Ru2Rh6Zn [P-3m1] was studied in ML-r²SCAN, where its estimated E_gap equals 0.00 eV.
Within ML-r²SCAN+rVV10, orthorhombic Zr3AlN (001) on tetragonal InGaP2 (001) [zincblende (100)] (remark: this method failed a lab check) is found to have a work of separation (WoS) of 2.45 J m⁻².